Estimated by a model fitted to DFT

compound, symmetry, system, functional, remark, result
"hafnon, HfSiO4", -, B_Hf-Cu_Hf pair, ML-estimated HSE06, shallow levels aren't counted, ε(-3/-4) above the valence band maximum 3.8 eV
SiO2, P3221, "S_int in the +1 charge state, α-quartz", ML-estimated r2SCAN, -, migration enthalpy 0.79 eV
4H-SiC, -, sulfur replacing a silicon atom beside magnesium on the silicon site, ML-estimated HSE06, -, energy gain upon Mg_Si(-2) + S_Si(0) → Mg_Si–S_Si(-2) 0.61 eV
diamond, -, interstitial O and substitutional Ba on the C site on neighbouring sites, ML-predicted HSE06, -, reaction energy gain for Ba_C(+1) + O_i(0) → Ba_C–O_i(+1) 3.53 eV
cubic BAs, -, O_i defect and As substituting for B on neighbouring sites, ML-predicted HSE06, -, Fermi-level-dependent binding energy at the valence band's top 0.11 eV
bulk 2H-WSe2, -, Cl on Se's site next to Li on W's site, estimated HSE06, -, "energy lowering upon pairing, Cl_Se(+1) + Li_W(-3) → Cl_Se–Li_W(-2) 2.16 eV"
wurtzite AlN, -, nearest-neighbour pair of Ga occupying one Al site and one Sn atom in place of a host Al atom, ML-estimated HSE06, -, "complex binding energy, Ga_Al(0) + Sn_Al(-1) → Ga_Al–Sn_Al(-1) 0.06 eV"
hexagonal GaN, -, complex of interstitial Ga and interstitial Ni, ML-predicted HSE06, -, energy released by the reaction Ga_i(+1) + Ni_i(0) → Ga_i–Ni_i(+1) 0.67 eV
monoclinic ZrO2, -, Zr_O substitution beside tantalum in place of one zirconium atom, ML-predicted HSE06, -, neutral binding energy 1.21 eV
cubic In2O3, -, nearest-neighbor pair of a H atom at an interstitial site and Be on the In site, ML-HSE06, -, pair binding energy at total charge 0 1.11 eV
zinc-blende GaSb, -, "Mn_Ga bound to a nearest-neighbour Ga vacancy, q = +1", ML-r2SCAN, -, rate-limiting migration barrier 1.42 eV
BN, F-43m, "Nb hopping via vacancies, zinc-blende, on B's site, paired with a vacancy of B, charge -1", ML-r2SCAN, -, diffusion barrier 3.68 eV